ML-r2SCAN predicts that a Fe₃Si gate on Al₂O₃ (remark: a learned potential made the glass; this method failed a lab check) has a WF_eff of 4.31 eV.